These calculated values have been blurred a little, so none is exact

formula & system & functional & thermodynamic charge transition level (-2/-3) from the valence band [eV] \\
\hline
hafnon, HfSiO4 & N_O-Si_Hf complex & approximate HSE06 & 5.99 \\